Crystal & Space group & System & Method & Remark & Result \\
\hline
amorphous S-As-Se (28 at.% As and 9 at.% Se, balance S) & - & - & ML-r2SCAN+D3 & a learned potential made the glass & form. energy -0.02 eV atom⁻¹ \\
Pd13As2 & P-1 & (012) surface & ML-r2SCAN meta-GGA & - & surface formation energy 1.36 J/m² \\
AlTaO$_{4}$ & P2/c, No. 13 & - & ML-r2SCAN meta-GGA & - & ε$_{∞}$ 4.29 \\
filled skutterudite Ru$_{4}$CeP$_{12}$ & - & - & ML-HSE06 hybrid DFT & - & estimated VBM–CBM gap 0.29 eV \\
alpha-BaSn(PO$_{4}$)$_{2}$ & - & Ca substitutional on Ba, growth conditions giving the lowest defect formation energy & ML-r2SCAN with HSE06 band edges & further charges may be stable & formation energy with the Fermi level at midgap 0.68 eV \\
Li$_{2}$BaSiS$_{3}$Se & Cm, No. 8 & - & ML-r2SCAN meta-GGA & - & r2SCAN high-frequency relative permittivity 4.44 \\
Sb & C2/m & dilute V solute & ML-r2SCAN+rVV10 & - & solution energy referenced to the solute's elemental chemical potential 0.75 eV \\
BaSrTiSe$_{4}$ & P2$_{1}$/m, No. 11 & at T = 300 K & ML-r2SCAN+rVV10 & - & lattice contribution to thermal conductivity in the isotopically pure limit 0.58 W/m·K \\
Sc$_{6}$Ti$_{3}$Co$_{4}$Ir$_{2}$ & P$\bar{3}$m1, No. 164 & (01$\bar{1}$2) surface & ML-r2SCAN meta-GGA & - & E$_{vac}$ − E$_{F}$ 3.57 eV \\
TiCr$_{2}$ on top of InAlP$_{2}$ (110) & - & - & ML-r2SCAN with HSE06 band edges & this method failed a lab check & φ$_{Bn}$ 0.92 eV \\
NbPt$_{6}$Cu & P4/mmm, No. 123 & - & ML-r2SCAN meta-GGA & - & Drude plasma energy ħΩ_p 4.28 eV \\
KBa$_{3}$RhO$_{6}$ & R$\bar{3}$c, No. 167 & - & ML-r2SCAN meta-GGA & without LO-TO splitting & highest optical phonon frequency at Γ 567 cm-1 \\